# A fitted model's guesses (not first-principles results)

According to ML-DFT (r2SCAN), Ag1 Cu1 W1 Zn1 (space group #38) has a speed of sound (transverse waves) of 2.15 km/s.
At the ML-r2SCAN+rVV10 level, Mn1 Se3 Ta1 (space group #11) shows a speed of sound (transverse waves) of 2.01 km/s.
At the ML-DFT (r2SCAN) level, Ag1 Ru5 Se8 (space group #216) shows a speed of sound (transverse waves) of 1.89 km/s.
At the ML-r2SCAN+U level, Mo4 O8 Sc1 (space group #13) shows a speed of sound (transverse waves) of 3.25 km/s.
According to ML-DFT (r2SCAN), Ag1 Au2 Mg3 Y3 (space group #189) has a speed of sound (transverse waves) of 1.90 km/s.
At the ML-r2SCAN+U level, Au1 Fe1 La1 Mg1 O6 (space group #7) shows a speed of sound (transverse waves) of 2.65 km/s.
At the ML-r2SCAN+rVV10 level, Ag2 Ba2 S3 (space group #12) shows a speed of sound (transverse waves) of 1.87 km/s.
At the ML-DFT (r2SCAN) level, Al9 Hf1 In2 Ta1 W2 Y3 (space group #71) shows a speed of sound (transverse waves) of 3.17 km/s.